Estimates for ideal, clean interfaces

- Ir3Ge7(100) [Im-3m]/DyNiSb(100) [F-43m]: surrogate r²SCAN+rVV10 (remark: this method failed a lab check: work of separation) separation work 2.3 J m⁻²
- CoSi(111) [P213]/CrB4(001) [Pnnm]: surrogate r²SCAN+rVV10 separation work 4 J m⁻²
- SmSI(0001) [R-3m]/GeSe(100) [Pnma]: surrogate r²SCAN+rVV10 separation work 0.2 J m⁻²
- YP(100) [Fm-3m]/LaZn(100) [Pm-3m]: surrogate r²SCAN+rVV10 separation work 1.4 J m⁻²
- HoTe(100) [Fm-3m]/ThNiSn(100) [F-43m]: surrogate r²SCAN+rVV10 (remark: this method failed a lab check: work of separation) separation work 1.4 J m⁻²
- Fe(110) [Im-3m]/YPt2(111) [Fd-3m]: surrogate r²SCAN+rVV10 separation work 3.7 J m⁻²
- Sr2Nb5O9(001) [P4/mmm]/La2O2Se(01-11) [P-3m1]: surrogate r²SCAN+rVV10 (remark: this method failed a lab check: work of separation) separation work 1.2 J m⁻²
- Fm-3m LaTe(100) on Pnma Co2Si(100): surrogate r²SCAN+rVV10 separation work 2.6 J m⁻²
- LaNi2(100) [Fd-3m]/Ba2ZnBi2(010) [Ibam]: surrogate r²SCAN+rVV10 (remark: this method failed a lab check: work of separation) separation work 1.4 J m⁻²
- Fm-3m Co2MnSn(100) on Pm-3m KZnF3(100): surrogate r²SCAN+rVV10 (remark: this method failed a lab check: work of separation) separation work 1.6 J m⁻²
- R-3m Bi4Se3(0001) on I4/m Zr5Te4(110): surrogate r²SCAN+rVV10 separation work 0.7 J m⁻²
- MoSe2(0001) [P63/mmc]/XeF4(10-2) [P21/c]: surrogate r²SCAN+rVV10 separation work 0.3 J m⁻²